Estimated by a model fitted to DFT

Formula, Theory, Remark, Work of separation [J/m^2]
P4/mmm NbRu(101) on F-43m CdS(110), ML-r2SCAN+rVV10, this method failed a lab check: work of separation, 2.1
NbAu2(10-10) [P6/mmm] deposited on Ni3C(11-23) [R-3c], ML-r2SCAN+rVV10, -, 4.6
TiTc(110) [Pm-3m] deposited on HoTe(100) [Fm-3m], ML-r2SCAN+rVV10, -, 2.3
NbC(100) [Fm-3m] deposited on ZrB12(110) [Fm-3m], ML-r2SCAN+rVV10, -, 2.8
Cu15Si4(100) [I-43d] deposited on ThOTe(001) [P4/nmm], ML-r2SCAN+rVV10, this method failed a lab check: work of separation, 0.8
ZrRh3(110) [Pm-3m] deposited on Th3N4(0001) [R-3m], ML-r2SCAN+rVV10, this method failed a lab check: work of separation, 2.4
Im-3m W(100) on P63/mmc MnBi(10-10), ML-r2SCAN+rVV10, -, 2.9
Ga(001) [Cmce] deposited on ZnCl2(100) [Pna21], ML-r2SCAN+rVV10, this method failed a lab check: work of separation, 0.6
LaCd(100) [Pm-3m] deposited on V3Sn(100) [Pm-3n], ML-r2SCAN+rVV10, -, 2.6
P63/mmc Zr(0001) on P4/nmm AcOBr(001), ML-r2SCAN+rVV10, this method failed a lab check: work of separation, 0.6
In6WO12(11-20) [R-3] deposited on TlCl(110) [Pm-3m], ML-r2SCAN+rVV10, -, 0.7
Co2FeAl(111) [Fm-3m] deposited on Nb2Se(001) [C2/m], ML-r2SCAN+rVV10, -, 2.3
CoPt(101) [P4/mmm] deposited on Ti2AlC(0001) [P63/mmc], ML-r2SCAN+rVV10, -, 5.2
LuS(100) [Fm-3m] deposited on La2BiO2(101) [I4/mmm], ML-r2SCAN+rVV10, -, 1.5
Be(0001) on Ta-ended Ta2B(001) (CuAl2 structure), ML-r2SCAN+rVV10, "this method has passed no lab check, and failed one on pairs that react", 4.1
Fm-3m Ir(111) on P63/mcm Hf5Al3N(0001), ML-r2SCAN+rVV10, -, 5.2